Estimates for ideal, clean interfaces

ML-estimated r2SCAN+rVV10 run on Na(110)/NbGa3(001) finished: work of separation = 1.2 J/m²
ML-estimated r2SCAN+rVV10 run on Ru(0001)/Mo3Ge(100) finished: work of separation = 4.6 J/m²
ML-estimated r2SCAN+rVV10 run on TiTc(100)/Cs(100) finished: work of separation = 1 J/m²
ML-estimated r2SCAN+rVV10 run on Ni3Sn4(100)/TlCl(110) (remark: this method failed a lab check: work of separation) finished: work of separation = 1 J/m²